Neural-network predictions for real and hypothetical materials (not simulated directly)

formula & space group & case & method & remark & result \\
\hline
Ce2Hf3Zr3O12 & C2 & - & ML-r2SCAN+U and PBEsol+U & - & low-frequency dielectric constant 25 \\
Zr14Ti7Hg2PdO48 & P1 & - & ML-r²SCAN & - & modulus of elasticity in shear 73 GPa \\
AgAlS2 & I-42d & Al vacancy & ML-r2SCAN with HSE06 band edges & further charges may be stable & E(+1/0) - E_VBM 0.9 eV \\
HgZn3Se2S2 & C2 & - & ML-r2SCANh & without LO-TO splitting & highest optical phonon frequency at Γ 307 cm^-1 \\
Fe4SbAs3 & P2_1/c & neutral iron vacancy defect, Fe-rich regime & ML-r²SCAN & - & E_f 0.2 eV \\
orthorhombic perovskite YCoO3 & - & fluorine atom occupying an oxygen lattice site & ML-HSE06 & further charges may be stable & E(+1/0) - E_VBM 2.0 eV \\
P6_3mc PbI2(0001) [4H polytype]/P6_3/mmc Li3P(10-11) stack, coincidence cell 2 & - & - & ML-r2SCAN+rVV10 with HSE06 band edges & - & band offset VBM(film) − VBM(substrate) -2.3 eV \\
Zr5Si3/GaN(0001) stack & - & - & ML-r2SCAN with HSE06 band edges & this method failed a lab check & n-type SBH 0.4 eV \\
glassy 38.9Sc2O3–56.9SiO2–4.2TiO2 (mol%) & - & - & ML-r²SCAN & a learned potential made the glass & formation energy E_f -3.3 eV atom⁻¹ \\
LiY4Ga6Al6 & Im-3m & - & ML-r2SCAN, quasi-harmonic to first order & - & r2SCAN-calculated average linear thermal expansivity at T = 300 K 16 ×10⁻⁶ K⁻¹ \\
CsGaGeTe4 & I-4m2 & - & ML-r²SCAN & - & directionally averaged lattice thermal conductivity κ_l at 300 K for a monoisotopic composition (Peierls–Boltzmann equation, r2SCAN) 0.9 W m-1 K-1 \\
Li8Ge2IrPtO12 & C2 & - & ML-HSE06 & - & high-frequency dielectric constant 4.1 \\
GdTi2O4 & Pnma & - & ML-r2SCAN+U & - & m_e* 3 m_0 \\
Mg3Cu3Pd2Pt & R-3m & - & ML-r²SCAN & - & resistivity ρ at 300 K 6 micro-ohm cm \\
GaAs0.0625P0.75Sb0.1875/Hg0.25Zn0.375Mg0.375S heterojunction on a (001) InP substrate & - & - & ML-HSE06+SOC & this method failed a lab check & band offset VBM(first layer) − VBM(second layer) 1.4 eV \\
YSn2 & Fd-3m & (100) surface & ML-r²SCAN & - & E_vac − E_F 3.9 eV \\